ML-r2SCAN meta-GGA gives AlMgYGeO6 in Ibca a bulk modulus of 173 GPa.
ML-r2SCAN meta-GGA predicts that Cs4ScGe2Pd2Cl13 in P4/mmm has a bulk modulus of 23.2 GPa.
ML-DFT (PBEsol) gives CoGaY2Ge3 in P-62m a bulk modulus of 101 GPa.
ML-r2SCAN meta-GGA gives Cu2Sn2Nd2O in I4/mmm a bulk modulus of 87 GPa.